ML estimates for materials that may not exist (not first-principles results)

[ML-r2SCAN+rVV10 with HSE06 band edges] hexagonal Na3Sb (10-10)/monoclinic InTaO4 (110) heterostructure: valence band offset (Na3Sb relative to InTaO4) = 3.8 eV